Approximate values from a learned model for possibly hypothetical materials (not calculations):

[ML-r²SCAN+rVV10 with HSE06 band edges] Ir(111)/NaCl(100) interface (remark: this method failed a lab check): electron barrier height = 3.21 eV